# A fitted model's guesses for possibly hypothetical materials

compound	symmetry	case	method	remark	ε(+1/0) − E_v [eV]
C20H14O2	P-1	missing O atom (v_O)	ML-r2SCAN+rVV10 with HSE06 band edges	further charges may be stable	1.07
Sr6Ca2Nb9V3O38	P-1	missing O atom (Va_O)	ML-DD-RSH-CAM	further charges may be stable	5.23
P2O5	Pnma	P self-interstitial (P_i)	ML-HSE06	further charges may be stable	4.52
Ag2HoInO4	P-3m1	antisite Ag on the In sublattice (Ag_In)	ML-HSE06	further charges may be stable; 4f levels left out	0.06
CaAu2O4	I4_1/a	Cl dopant on an O site (Cl_O)	ML-r2SCAN with HSE06 band edges	further charges may be stable	2.59
RbYS2	R-3m	missing S atom (v_S)	ML-DD-RSH-CAM	further charges may be stable	3.47
RbCuHfSe3	P2_1/m	Sc dopant on a Hf site (Sc_Hf)	ML-r2SCAN+rVV10 with HSE06 band edges	further charges may be stable	0.01
K3Er2IrS6	C2/m	Cl on S's site	ML-r2SCAN with HSE06 band edges	further charges may be stable; 4f levels left out	1.83
MgHgSn2P4	I-4	missing P atom (v_P)	ML-HSE06	further charges may be stable	0.64
Ga2Al2As2O9	Pbam	Te on As's site	ML-r2SCAN with HSE06 band edges	further charges may be stable	3.25
natrotantite (Na2Ta4O11)	-	F dopant on an O site (F_O)	ML-r2SCAN with HSE06 band edges	further charges may be stable	4.70
Ba2SrO3	Immm	N on O's site	ML-r2SCAN with HSE06 band edges	further charges may be stable	0.98
La2Ag2O2TeSe	P4mm	Sc dopant on a La site (Sc_La)	ML-r2SCAN with HSE06 band edges	further charges may be stable	0.01
BaB4N5H	P2_1/c	antisite N on the Ba sublattice (N_Ba)	ML-DD-RSH-CAM	further charges may be stable	1.38
AmS2O9	P-1	F on O's site	ML-HSE06	further charges may be stable	1.34
NaCeP2S6	P-1	Ca on Na's site	ML-DD-RSH-CAM	further charges may be stable	3.33